Estimates from a network trained on simulations for real and hypothetical materials

Calculations on BaZnSe$_{2}$ (No. 31) with ML-r2SCAN+rVV10 (remark: without LO-TO splitting) yield a highest optical phonon frequency at Γ of 237 1/cm.